Estimates for ideal, clean interfaces

## cubic FeSi(100)/trigonal BaMg<sub>2</sub>As<sub>2</sub>(10-11)
ML-predicted r²SCAN+rVV10 results
work of separation: 1.76 J/m²